# Machine-learning estimates for possibly hypothetical materials (not simulated directly)

formula & space group & system & method & result \\
\hline
Al3AgAs2Se2 & P-4m2 & (100) surface & ML-RPBE & hydrogen adsorption energy calculated with the RPBE functional 0.46 eV \\
Ga2BeGe3As6 & Pna2_1 & (010) surface & ML-r²SCAN & ΔE_H* (r2SCAN) 0.01 eV \\
Zn4Rh3Mg & P4/mmm & (001) surface & ML-r²SCAN & r2SCAN E_ad(H2O) -0.65 eV \\
BiRhLi2 & F-43m & (110) surface & ML-RPBE & carbon adsorption energy calculated with the RPBE functional 2.86 eV \\
HfScN2 & R-3m & (0001) surface & ML-RPBE & carbon adsorption energy calculated with the RPBE functional 2.38 eV \\
NbTlOCl4 & C2 & (100) surface & ML-RPBE & hydrogen adsorption energy calculated with the RPBE functional 0.53 eV \\
ZrMg7 & Cmcm & (001) surface & ML-RPBE & hydrogen adsorption energy calculated with the RPBE functional -0.35 eV \\
BeSnAs2 & I-42d & (110) surface & an ML model of the study of adsorption in HSE06+D4 (starting from r²SCAN+rVV10's structures) & adsorption energy ΔE_S calculated with HSE06+D4 -0.41 eV \\
TiV5C4 & C2/m & (20-1) surface & an ML model of the study of adsorption in HSE06+D4 (starting from r²SCAN's structures) & adsorption energy ΔE_H calculated with HSE06+D4 -1.21 eV \\
Ti3O & P6_322 & (11-21) surface & ML-RPBE & energy of adsorption of OOH (GGA-RPBE) 1.52 eV \\
TbSnSr & Cmcm & (010) surface & an ML model of the study of adsorption in HSE06+D4 (starting from r²SCAN's structures) & energy of adsorption of CO from the D4-corrected HSE06 hybrid functional -1.33 eV \\
NiRh3 & P6_3/mmc & (0001) surface & ML-r²SCAN & ΔE_C* (r2SCAN) 1.52 eV \\
Cr4Co2OPt & P4/mmm & (100) surface & ML-r²SCAN & ΔE_H* (r2SCAN) -0.73 eV \\
Ta2Sr2O5N & P4/mmm & (001) surface & ML-RPBE & nitrogen adsorption energy calculated with the RPBE functional 0.16 eV \\
GeSc4SnO2Pd2 & P4/mmm & (001) surface & ML-RPBE & hydrogen adsorption energy calculated with the RPBE functional -0.01 eV \\
IrAlSrO6 & P312 & (0001) surface & an ML model of the study of adsorption in HSE06+D4 (starting from r²SCAN's structures) & adsorption energy ΔE_Cl calculated with HSE06+D4 -0.11 eV \\
Ba3NiIr2O9 & P63/mmc & (10-11) surface & ML-r²SCAN & ΔE_H* (r2SCAN) -1.22 eV \\
Mg4Sr3O7 & Cmmm & (100) surface & an ML model of the study of adsorption in HSE06 (starting from r²SCAN's structures) & HSE06 adsorption energy of H2O -0.92 eV \\
GaPt8 & I4/mmm & (301) surface & an ML model of the study of adsorption in HSE06 (starting from r²SCAN's structures) & HSE06 adsorption energy of CO -1.90 eV \\
Sn8Ni17In7 & Fm-3m & (111) surface & an ML model of the study of adsorption in HSE06+D4 (starting from r²SCAN+rVV10's structures) & adsorption energy ΔE_S calculated with HSE06+D4 -1.65 eV \\
Ti2ZrN2 & Immm & (103) surface & ML-r²SCAN & ΔE_F* (r2SCAN) -2.49 eV \\
cubic dititanium carbide & - & (211) surface & ML-RPBE & nitrogen adsorption energy calculated with the RPBE functional -3.20 eV \\
CrTiZr6 & P2_1 & (001) surface & an ML model of the study of adsorption in HSE06 (starting from r²SCAN's structures) & HSE06-calculated hydrogen adsorption energy ΔE_H -1.15 eV \\
Zn4Te3O & Pmn2_1 & (120) surface & an ML model of the study of adsorption in HSE06+D4 (starting from r²SCAN's structures) & energy of adsorption of COOH from the D4-corrected HSE06 hybrid functional -0.33 eV \\
AuAg2Te2 & C2/m & (40-1) surface & an ML model of the study of adsorption in HSE06 (starting from r²SCAN's structures) & HSE06-calculated hydrogen adsorption energy ΔE_H 0.32 eV \\
Cu2ZrSi2 & I4/mmm & (103) surface & ML-RPBE & hydrogen adsorption energy calculated with the RPBE functional 0.01 eV \\
Au2CuBa8 & C2/m & (40-1) surface & ML-RPBE & hydrogen adsorption energy calculated with the RPBE functional -0.50 eV \\
Pt3AuSi6 & R-3m & (0001) surface & ML-RPBE & hydrogen adsorption energy calculated with the RPBE functional -0.09 eV \\
Bi6Zn7CoSb10 & R-3 & (01-12) surface & an ML model of the study of adsorption in HSE06+D4 (starting from r²SCAN's structures) & energy of adsorption of COOH from the D4-corrected HSE06 hybrid functional -0.84 eV \\
V3Ni & Pm-3n & (111) surface & ML-r²SCAN & ΔE_F* (r2SCAN) -2.49 eV \\
Y4Se3O & Cmmm & (201) surface & ML-RPBE & nitrogen adsorption energy calculated with the RPBE functional -0.86 eV \\
RuK2I4F2 & I4/mmm & (101) surface & an ML model of the study of adsorption in HSE06+D4 (starting from r²SCAN+rVV10's structures) & energy of adsorption of CO from the D4-corrected HSE06 hybrid functional -0.61 eV \\